# Properties predicted by machine learning for real and hypothetical materials (not calculations)

When LaNi4B [P6/mmm] is calculated with ML-DFT-r2SCAN, the electrical resistivity at 300 K is 24.0 μΩ-cm.
We ran ML-DFT-r2SCAN on CuZn₆Nb₂Ta [P3m1] and found that its electrical resistivity at 300 K is 41.0 μΩ-cm.
We ran ML-DFT-r2SCAN on Ni₂Fe₃ [Immm] and found that its electrical resistivity at 300 K is 4.9 μΩ-cm.
When Pb₂Au₂Rh [C2/c] is calculated with ML-DFT-r2SCAN, the electrical resistivity at 300 K is 47 μΩ-cm.
We ran ML-DFT-r2SCAN on Mo2Ge [I4/mcm] and found that its electrical resistivity at 300 K is 45.9 μΩ-cm.
When Al₃Cu₂La [P6/mmm] is calculated with ML-DFT-r2SCAN, the electrical resistivity at 300 K is 15.6 μΩ-cm.
We ran ML-PBEsol + spin-orbit coupling on NaPt₅Si [P4/mmm] and found that its electrical resistivity at 300 K is 18.6 μΩ-cm.
We ran ML-DFT-r2SCAN on Sc₃LaSb₄ [I4mm] and found that its electrical resistivity at 300 K is 30.3 μΩ-cm.
We ran ML-DFT-r2SCAN on Co₃Ga₃Mg₂La [Aea2] and found that its electrical resistivity at 300 K is 93 μΩ-cm.
We ran ML-DFT-r2SCAN on MgGeGa2 [P4/mmm] and found that its electrical resistivity at 300 K is 10.0 μΩ-cm.
We ran ML-PBEsol + spin-orbit coupling on Hf₃Ta [Fm3̄m] and found that its electrical resistivity at 300 K is 37.9 μΩ-cm.
We ran ML-PBEsol + spin-orbit coupling on Ti₅Na [P6/mmm] and found that its electrical resistivity at 300 K is 87 μΩ-cm.